# A fitted model's guesses for possibly hypothetical materials

Calculations on trigonal AlCaIO<sub>6</sub> in #163 with ML-r2SCAN yield a predicted VBM–CBM gap of 3.81 eV. With ML-r2SCAN+rVV10, we obtain for tetragonal thorium silver hydride Th<sub>2</sub>AgH<sub>4</sub> in #140 a predicted VBM–CBM gap of 0.00 eV.